According to ML-r2SCAN+rVV10 with HSE06 band edges, 1L-TiS3 contacted by Pt(110) (remark: this method failed a lab check) has an n-type SBH of 0.2 eV.

According to ML-r2SCAN+rVV10 with HSE06 band edges, 1L-WSi2N4 contacted by MoSi2(110) (remark: this method failed a lab check) has an n-type SBH of 0.8 eV.

According to ML-r2SCAN+rVV10 with HSE06 band edges, 1L-ZrSe2 contacted by Nb2CS2 (remark: this method failed a lab check) has an n-type SBH of 0.7 eV.

According to ML-r2SCAN+rVV10 with HSE06 band edges, 1L-WSSe (Se side down) contacted by Rh(111) (remark: this method failed a lab check) has an n-type SBH of 1.1 eV.